Estimates from a network trained on simulations for materials that may not exist (not calculations).

ML-r2SCAN+rVV10 run on Hf(0001) on MoO2(−101) finished: spacing = 0.94 Å
ML-DFT (r2SCAN) run on Ta18Fe15Cu2Te (space group Pmm2) finished: states at Fermi level = 0.569 per eV per atom